Estimated by a model fitted to DFT

Compound  Method  Remark  Result
Cr2O3(10-11)/Ca3PN(100) interface  ML-predicted r2SCAN+rVV10  -  work of separation (WoS) 2.3 J/m²
Mo3B2(100)/BaMg2As2(10-11) interface  ML-predicted r2SCAN+rVV10  this method failed a lab check: work of separation  work of separation (WoS) 1.6 J/m²
Ga3PO7(11-20)/BaMg2Bi2(10-11) interface  ML-predicted r2SCAN+rVV10  -  work of separation (WoS) 2 J/m²
P4/mmm TaRu(101) on I-42d AgGaSe2(101)  ML-predicted r2SCAN+rVV10  this method failed a lab check: work of separation  work of separation (WoS) 2 J/m²
I4/mcm Mo2B(211) on Pnma Ni3B(001)  ML-predicted r2SCAN+rVV10  -  work of separation (WoS) 5.2 J/m²
Fm-3m InTe(100) on P42/mnm MgF2(100)  ML-predicted r2SCAN+rVV10  this method failed a lab check: work of separation  work of separation (WoS) 0.2 J/m²
P63/mcm Hf5Ge3(0001) on Pm-3m Ba3SnO(111)  ML-predicted r2SCAN+rVV10  -  work of separation (WoS) 2.3 J/m²
WN(10-10)/RuB2(110) interface  ML-predicted r2SCAN+rVV10  -  work of separation (WoS) 2.2 J/m²
fcc Co(111)/NdCd(100) interface  ML-predicted r2SCAN+rVV10  -  work of separation (WoS) 3.3 J/m²
F-43m BN(100) on Pbcm TlF(100)  ML-predicted r2SCAN+rVV10  -  work of separation (WoS) 0.6 J/m²
WB2(0001)/Be(0001) interface  ML-predicted r2SCAN+rVV10  -  work of separation (WoS) 4.9 J/m²
P63/mcm Sc5Ge3(10-11) on P-421m BaTe3(100)  ML-predicted r2SCAN+rVV10  this method failed a lab check: work of separation  work of separation (WoS) 2 J/m²
Nb3B2(100)/BaPd(010) interface  ML-predicted r2SCAN+rVV10  -  work of separation (WoS) 2.1 J/m²
Pm-3m VRh3(100) on Fd-3m CoCr2O4(100)  ML-predicted r2SCAN+rVV10  this method failed a lab check: work of separation  work of separation (WoS) 3.5 J/m²
Rh(111)/Rb2ZnCl4(001) interface  ML-predicted r2SCAN+rVV10  this method failed a lab check: work of separation  work of separation (WoS) 0.5 J/m²
InVO4(010)/BaMoO4(101) interface  ML-predicted r2SCAN+rVV10  -  work of separation (WoS) 0.6 J/m²
LaB6(111)/Al(111) interface  ML-predicted r2SCAN+rVV10  -  work of separation (WoS) 1.3 J/m²
CoPt(100)/Ag2O(110) interface  ML-predicted r2SCAN+rVV10  this method failed a lab check: work of separation  work of separation (WoS) 3.2 J/m²
Tm(10-10)/Ca4Bi2O(001) interface  ML-predicted r2SCAN+rVV10  this method failed a lab check: work of separation  work of separation (WoS) 1 J/m²
ZrB2(10-11)/TlSbTe2(0001) interface  ML-predicted r2SCAN+rVV10  this method failed a lab check: work of separation  work of separation (WoS) 0.7 J/m²
Fm-3m HoTe(100) on P6/mmm ZrB2(0001)  ML-predicted r2SCAN+rVV10  -  work of separation (WoS) 2.2 J/m²
Pt(110)/Li3As(10-10) interface  ML-predicted r2SCAN+rVV10  this method failed a lab check: work of separation  work of separation (WoS) 2.7 J/m²
V(110) on Mo-ended SrMoO3(001) (cubic perovskite structure)  ML-predicted r2SCAN+rVV10  this method has passed no lab check, and failed one on pairs that react  interfacial cleavage energy 3.9 J/m²
ZrSi2(001)/NbB2(10-11) interface  ML-predicted r2SCAN+rVV10  -  work of separation (WoS) 2.6 J/m²